Typical value at room temperature, ML-estimated volume per atom V₀ of Cs2Ni3Nb2O8(OH)2: 15.2 Å³
Typical value at room temperature, ML-estimated volume per atom V₀ of Ca5P3O12.24F0.76H0.025: 12.4 Å³